At the ML-r2SCAN+rVV10 with HSE06 band edges level, the 1T-TaSe2/ML Bi2Se3 contact (remark: this method failed a lab check) shows an electron barrier height of -0.38 eV.